Estimates, from a fitted model

# ML-estimated E_g [electronvolts]; ML-estimated Debye temperature [K]; ML-estimated highest zone-centre phonon frequency [cm^-1]; ML-estimated formation enthalpy [eV/atom]
Mg3MnSiO7: 2.97, 689, 890, -2.85
Tl2Ba3Te4: 1.87, 137, 120, -1.39
LiMgH3: 4.89, 754, 1300, -0.32
Cu3NbTe3S: 1.44, 229, 360, -0.43
Sr3LuB3O9: 6.30, 421, 1300, -3.26
Ag0.8H0.2IO4: 2.22, 203, 1200, -0.22
HgIr2Se4: 0.78, 181, 250, -0.37
Cd0.9Y0.1O (Fm-3m, cubic): 2.81, 343, 480, -1.59
KTaCr0.06W0.94O6: 3.45, 350, 1100, -2.59
K3Ca3InAs4 (P6_3mc, hexagonal): 1.36, 240, 250, -0.90
Sr3Se3Cl0.95Br0.05O8: 4.43, 292, 790, -2.11
CuMnO6Y2: 1.45, 475, 650, -2.76
Ca2ZnTeO6: 4.27, 475, 750, -2.37
Tb2Nd3Ga9Se18S3: 1.93, 237, 320, -1.31
Fe1.76Cr0.24O3 (R-3c, rhombohedral): 2.00, 587, 680, -1.80
Cu3Ge0.68S4Sb0.32 (I-42m): 1.26, 315, 380, -0.36
Si2Ga6S4Zn3Te12: 1.79, 221, 450, -0.57
Tl6TeI4: 1.77, 97.4, 110, -0.52
Ge0.83Sn0.17S (R3m, rhombohedral): 1.38, 256, 320, -0.38
Sr9Yb2Ge6O24 (R-3, rhombohedral): 3.77, 397, 840, -2.92
BRhS3: 1.56, 395, 850, -0.55
La0.92Bi0.08ZnAsO (P4/nmm, tetragonal): 1.33, 311, 430, -1.97
Mg2LiRuO6: 0.92, 525, 750, -1.95
OsBiO: 0.38, 277, 490, -0.46